# Machine-learning estimates for known or invented materials (not calculations)

AlNi₂Ag₃F₁₀ (space group P-3), Ag vacancy (V_{Ag}) diffusion, ion charge: 1, path: the easiest by ML-r2SCAN+U on a learned potential's paths → migration energy barrier 0.27 eV
RbIO3 (space group R3m) by ML-r²SCAN (remark: without LO-TO splitting) → highest optical phonon frequency at Γ 760 1/cm
Rb3HgI7Br2 (space group P-4m2) by ML-r2SCAN+rVV10 (remark: without LO-TO splitting) → highest optical phonon frequency at Γ 171 1/cm
K₃ZnF₅ (space group I4/mcm) by ML-PBEsol → estimated VBM–CBM gap 4.49 eV
NiP₃O₆(01-18) surface (space group R-3) by ML-r²SCAN → surface formation energy 0.23 J/m^2
V₂CuAgAuS₈ (space group Cmmm) by ML-r²SCAN → bulk modulus B0 32.2 GPa
TiZn2 on InGaP2(001) by ML-r²SCAN → interfacial energy 0.11 J/m^2
monolayer GeS on Au(100) by ML-r2SCAN+rVV10 with HSE06 band edges (remark: this method failed a lab check) → Ec − EF at the interface 1.09 eV
amorphous ZrO₂ with a crystalline Nb₃Re overlayer by ML-r²SCAN (remark: a learned potential made the glass; this method failed a lab check) → effective work function 3.76 eV
Al3Ru on amorphous SiO2 by ML-r²SCAN (remark: a learned potential made the glass) → rigid work of separation 0.79 J/m^2
GaAs/GaAs0.0625Sb0.9375 on Si0.5Ge0.5(001) by ML-HSE06+SOC (remark: this method failed a lab check) → valence-band offset (first layer minus the second layer) -1.08 eV
GaN (0001) with an IrSi overlayer by ML-r²SCAN → interfacial energy 1.48 J/m^2